Values estimated by a neural network for materials that may not exist

SiScAlTiOx glass (Si:Sc:Al:Ti = 53:23:16:8) by ML-DFT-r2SCAN (remark: a learned potential made the glass) => formation energy -3.1 eV/atom
Sn–S glass (34 at.% Sn and 66 at.% S) by ML-r2SCAN+D3 (remark: a learned potential made the glass) => formation energy -0.3 eV/atom
Ga–As–Te–Se glass (37 at.% Ga, 17 at.% As, 18 at.% Te and 28 at.% Se) by ML-r2SCAN+D3 (remark: a learned potential made the glass) => formation energy -0.4 eV/atom
Si-Mg-O-N glass (cation ratio Si:Mg = 53:47, N/(N+O) = 0.23) by ML-DFT-r2SCAN (remark: a learned potential made the glass) => formation energy -2.5 eV/atom
Ge–Si–As–Se glass (34 at.% Ge, 18 at.% Si, 15 at.% As and 33 at.% Se) by ML-r2SCAN+D3 (remark: a learned potential made the glass) => formation energy -0.1 eV/atom
Ga–Ge–Si–Te–Se glass (6 at.% Ga, 22 at.% Ge, 5 at.% Si, 9 at.% Te and 58 at.% Se) by ML-r2SCAN+D3 (remark: a learned potential made the glass) => formation energy -0.2 eV/atom
amorphous Ga15Ge7S78 by ML-r2SCAN+D3 (remark: a learned potential made the glass) => formation energy -0.2 eV/atom
Ge–Se glass (52 at.% Ge and 48 at.% Se) by ML-r2SCAN+D3 (remark: a learned potential made the glass) => formation energy -0.1 eV/atom
amorphous Sb66La29Ti5 oxide by ML-DFT-r2SCAN (remark: a learned potential made the glass) => formation energy -2.3 eV/atom
amorphous As61Al34Sc5 oxide by ML-DFT-r2SCAN (remark: a learned potential made the glass) => formation energy -2.4 eV/atom
Ga–Ge–Se glass (29 at.% Ga, 10 at.% Ge and 61 at.% Se) by ML-r2SCAN+D3 (remark: a learned potential made the glass) => formation energy -0.5 eV/atom
amorphous Si46Y41Ta13 oxynitride with 39% N by ML-DFT-r2SCAN (remark: a learned potential made the glass) => formation energy -2.5 eV/atom